Every entry in this file is a machine-learned estimate of what the listed functional would return, not a calculated or measured result. Some random noise has been added.

Surrogate HSE06 puts the defect-pair binding energy for an extra Cu atom on the monolayer in the first coordination shell of a single Hf atom replacing Mo in monolayer MoSe2 (remark: all defects neutral) at 1.5 eV.
At the surrogate HSE06 level, the binding energy (drop in energy from two distant neutral defects to one neutral pair) for the 1NN complex of Ge at a site normally held by Zn with the Hf_i defect in ZnO (P63mc) is about 0.5 eV.
Based on surrogate HSE06, the binding energy (energy released when two neutral defects form a neutral pair) for the nearest-neighbour configuration of a single O interstitial and interstitial C in α-quartz SiO2 is estimated at 4.26 eV.
When the nearest-neighbour pair of substitutional C on the O site and substitutional Cr on the Ge site in rutile GeO2 (remark: all defects neutral) is treated with surrogate HSE06, the binding energy is 1.3 eV.
Surrogate HSE06 predicts the binding energy (separated minus paired, all defects neutral) for one Co atom in an interstitial position adjacent to the Mg_Ge substitutional defect in quartz-type GeO2 to be 6.7 eV.
For the Re-on-La substitution adjacent to an extra Zn atom between lattice sites in rhombohedral LaAlO3, the pair stabilization energy (energy saved by combining two neutral defects into a neutral complex) at the surrogate HSE06 level of theory is 4.1 eV.
For Co at an interstitial site captured by a vacancy left by a missing N atom in wurtzite AlN, we find the surrogate HSE06 neutral-pair binding energy (positive when the pair is more stable than its separate neutral parts) to be 3.8 eV.
Note that the surrogate HSE06 binding energy (separated minus paired, all defects neutral) for the first-neighbour pair formed by As at a site normally held by O and a vacancy on the O sublattice in HfO2 (P21/c) is 4.07 eV.
Surrogate HSE06 predicts the pair binding strength (energy by which the neutral pair lies below its separate neutral constituents) for the C-on-As substitution paired with substitutional Ag on the Al site at nearest-neighbour distance in zinc-blende AlAs to be 0.1 eV.
Based on surrogate HSE06, the binding energy (separated minus paired, all defects neutral) for SnO2 with the Br-on-O substitution sitting right next to Be substituting for Sn is estimated at 4.72 eV.
Q: What is the surrogate HSE06 neutral-pair binding energy (positive when the pair is more stable than its separate neutral parts) for Bi substituting for C directly beside the Mn_i defect in SiC (F-43m)? A: 0.5 eV.
Entry for As at a site normally held by O with interstitial W as its nearest neighbour in quartz-type GeO2: surrogate HSE06 neutral-pair binding energy (positive when the pair is more stable than its separate neutral parts) = 2.4 eV.
Checked the surrogate HSE06 pair stabilization energy (energy saved by combining two neutral defects into a neutral complex) for InGaZnO4 containing a single Hf interstitial and a single Fe interstitial as nearest neighbours and got -0.27 eV.
Property: defect-defect binding energy; system: Y substituting for W paired with the O adatom at nearest-neighbour distance in monolayer WS2 (remark: all defects neutral); surrogate HSE06 value: 0.7 eV.
